| Crystal | Symmetry | Functional | Conduction-band effective mass [m_e] |
|---|---|---|---|
| InZr3F15 | R-3c | ML-r2SCAN | 8.5 |